Estimated by a model fitted to DFT

When Fm-3m Ca(110) on Fd-3m MgCu2(110) is calculated with ML-predicted r²SCAN+rVV10, the work of separation is 1.99 J/m².
When delafossite PtCoO2 (0001) on MAX-phase Ti2AlN (0001) is calculated with ML-predicted r²SCAN+rVV10, the work of separation is 7.86 J/m².
When P-3m1 ThCu2P2(0001) on P-3m1 HfS2(0001) is calculated with ML-predicted r²SCAN+rVV10, the work of separation is 0.45 J/m².
When zinc-blende ZnTe (100) on tetragonal BaCu2O2 (001) is calculated with ML-predicted r²SCAN+rVV10, the work of separation is 1.05 J/m².
When orthorhombic Co2Si (100) on bcc K (110) is calculated with ML-predicted r²SCAN+rVV10, the work of separation is 1.25 J/m².
We ran ML-predicted r²SCAN+rVV10 on orthorhombic PtGe2 (110) on tetragonal ZrSiS (001) and found that its work of separation is 0.54 J/m².
When Cmcm BaPd(010) on R-3m CuAlO2(01-12) is calculated with ML-predicted r²SCAN+rVV10 (remark: this method failed a lab check: work of separation), the work of separation is 0.77 J/m².
When I41/amd ZrSiO4(100) on P-3m1 Sm2O2S(0001) is calculated with ML-predicted r²SCAN+rVV10, the work of separation is 1.65 J/m².
We ran ML-predicted r²SCAN+rVV10 on C2/m Ni3Sn4(001) on I41/amd Sn(100) and found that its work of separation is 1.39 J/m².
When tetragonal MoSi2 (101) on orthorhombic SrN6 (011) is calculated with ML-predicted r²SCAN+rVV10 (remark: this method failed a lab check: work of separation), the work of separation is 0.6 J/m².
We ran ML-predicted r²SCAN+rVV10 on orthorhombic NiGe (001) on orthorhombic LaAsTe (001) (remark: this method failed a lab check: work of separation) and found that its work of separation is 1.24 J/m².
When half-Heusler LiZnN (100) on monoclinic InTaO4 (11-1) is calculated with ML-predicted r²SCAN+rVV10, the work of separation is 1.14 J/m².